Estimated by a model fitted to DFT

Within surrogate HSE06, one Sn atom in place of a host Mo atom directly beside substitutional Na on the Mo site in molybdenite (MoS2) [P63/mmc] is found to have a binding energy (positive if they attract) (Na_Mo(-2) + Sn_Mo(-1) → Na_Mo–Sn_Mo(-3)) of 0.1 eV. Within ML-HSE06, Re occupying one Al site immediately neighbouring a single Hf atom replacing Al in alpha-Al2O3 [R-3c] is found to have an energy gain upon Hf_Al(+1) + Re_Al(0) → Hf_Al–Re_Al(+1) of 0.65 eV. The +2 state of Ge in interstitial configuration in zinc-blende CdTe was studied in ML-predicted HSE06, where its migration barrier equals 0.9 eV. Within surrogate HSE06, a nearest-neighbor pair of a Li_i interstitial and a Sn atom occupying a Mg site in rock-salt MgO (remark: shallow levels aren't counted) is found to have a transition level for +1/0 relative to the VBM of 5.89 eV. Interstitial Mn with Y at a site normally held by Zr as its nearest neighbour in HfZrO4 [Pc] (an ordered alloy) was studied in surrogate HSE06 (remark: shallow levels aren't counted), where its +2/+1 charge-state transition energy above the VBM equals 2.3 eV. Within ML-HSE06, Sn at a site normally held by Si and the Mn_i defect on neighbouring sites in β-Si3N4 (remark: shallow levels aren't counted) is found to have a position of the +3/+2 level above the VBM of 0.09 eV. The As_In-Cl_P complex in zinc-blende InP was studied in ML-estimated HSE06, where its binding energy with the Fermi level at the valence band's top equals -0.37 eV. Within ML-predicted HSE06, Sr hopping via vacancies in ZnSe [F-43m] (zinc-blende, on Zn's site, paired with a vacancy of Zn, charge -2) is found to have a kinetic barrier to long-range diffusion of 1.81 eV. Within ML-predicted HSE06, the first-neighbour pair formed by an interstitial Cl atom and substitutional C on the O site in tetragonal SrTiO3 [I4/mcm] is found to have a binding energy for C_O(0) + Cl_i(-1) → C_O–Cl_i(-1) of 0.68 eV. Br in interstitial configuration [+1] in bulk 2H-WS2 was studied in ML-HSE06, where its migration barrier equals 0.63 eV. The F_O-Sr_Si pair in α-quartz SiO2 [P3221] was studied in surrogate HSE06, where its binding energy of the neutral pair equals 6.49 eV. Within ML-estimated HSE06, F in place of one C atom next to S substituting for C in 4H-SiC (remark: shallow levels aren't counted) is found to have a location of ε(+2/+1) above the valence band edge of 2.04 eV. Substitutional Pt on the Si site next to the Cr_i defect in silicon was studied in surrogate HSE06, where its binding energy evaluated at the valence band's top equals 0.41 eV. Within ML-predicted HSE06, a complex of a Hf_Si substitution and a vacancy on the oxygen site in zircon, ZrSiO4 is found to have an energy lowering upon pairing, Hf_Si(0) + v_O(+2) → Hf_Si–v_O(+2) of 0.82 eV. Within ML-r2SCAN, Ge migration by the interstitial mechanism in ZrO2 [P42/nmc] (tetragonal, charge +4) is found to have a diffusion barrier of 2.43 eV. Within surrogate HSE06, one Se atom in place of a host N atom in the first coordination shell of substitutional P on the Ga site in α-GaN (remark: shallow levels aren't counted) is found to have a +3/+1 level, VBM-referenced of 1.96 eV. Within surrogate r2SCAN, interstitial N atoms carrying total charge +3 in monoclinic HfO2 is found to have a kinetic barrier to long-range diffusion of 1.55 eV. The Te_F-Li_i complex in fluorite CaF2 was studied in ML-estimated HSE06 (remark: shallow levels aren't counted), where its thermodynamic +2/+1 level above the valence band equals 3.27 eV. Interstitial N as a nearest neighbour of Cr at an interstitial site in rhombohedral LaAlO3 was studied in ML-estimated HSE06 (remark: shallow levels aren't counted), where its +5/+4 level relative to the VBM equals 0.77 eV. The 0 state of mobile interstitial Pd in zinc-blende GaAs was studied in ML-predicted r2SCAN, where its rate-limiting migration barrier equals 0.33 eV. Ta(i)^+4 in BAs (zinc-blende) was studied in ML-estimated r2SCAN, where its activation energy for migration equals 2.58 eV. Within estimated HSE06, Nb on the C site paired with a C vacancy with charge 0 in C (diamond-cubic) is found to have a migration barrier of 9.14 eV. A nearest-neighbor pair of an extra, interstitial potassium atom and a F_i interstitial in zinc-blende SiGe (an ordered alloy) was studied in ML-estimated HSE06, where its binding energy (positive if they attract) (Fermi level at mid-gap) equals 0.6 eV. The nearest-neighbour configuration of a single La atom replacing B and Li at an interstitial site in BN [F-43m] was studied in estimated HSE06, where its reaction energy gain for La_B(0) + Li_i(-1) → La_B–Li_i(-1) equals 1.6 eV. Within ML-predicted HSE06, substitutional Ba on the Al site in the first coordination shell of the Y-on-Al substitution in 2H-AlN (remark: shallow levels aren't counted) is found to have a transition level above valence band (+2/+1) of 0.13 eV. Scandium on the germanium site beside gallium replacing a germanium atom in quartz-type GeO2 was studied in ML-HSE06, where its binding energy of the neutral pair equals 1.02 eV. One Be atom in an interstitial position immediately neighbouring the O monovacancy in hexagonal La2O3 was studied in ML-estimated HSE06, where its reaction energy gain for v_O(+2) + Be_i(+2) → v_O–Be_i(+4) equals -0.48 eV. Within ML-predicted HSE06, substitutional calcium on the zinc sublattice next to substitutional magnesium on the zinc sublattice in zincite (ZnO) is found to have a reaction energy gain for Ca_Zn(0) + Mg_Zn(0) → Ca_Zn–Mg_Zn(0) of -0.02 eV. The Fe_Ga-Fe_Ga pair in β-Ga2O3 was studied in ML-predicted HSE06 (remark: shallow levels aren't counted), where its ε(0/-1) above the valence band maximum equals 3.83 eV. Within ML-predicted HSE06, F substituting for N directly beside the As-on-N substitution in sinoite (Si2N2O) (remark: shallow levels aren't counted) is found to have a transition level above valence band (+3/+2) of 0.08 eV. Within estimated HSE06, a nearest-neighbor pair of boron on the indium site and aluminum replacing an indium atom in bixbyite In2O3 (remark: shallow levels aren't counted) is found to have an energy of the +1/0 transition below the conduction band bottom of 1.69 eV. Within surrogate HSE06, the 1NN complex of an interstitial Cu atom with Ag on the Ge sublattice in germanium (remark: shallow levels aren't counted) is found to have a thermodynamic charge transition level (0/-1) from the valence band of 0.36 eV.